Calculated results with some random noise added

monoclinic ZrO2, Cl on O's site next to La on Zr's site by approximate HSE06 → position of the 0/-1 level above the VBM 5.02 eV
2H-MoS2 (P63/mmc), Nb on Mo's site next to P on S's site by approximate HSE06 → 0/-1 charge-state transition energy above the VBM 0.35 eV